Machine-learning estimates, not calculations

Q: What does ML-r²SCAN+rVV10 give for the hexagonal TaB₂(101̄1)/cubic CoGa(110) interface?
A: The ideal work of separation (W_sep) is 3.1 J/m².

Task: estimate the ML-r²SCAN+rVV10 result for the cubic LaH₂(110)/hexagonal Hf₅Si₃(101̄1) interface.
Answer: ideal work of separation (W_sep) 1.8 J/m²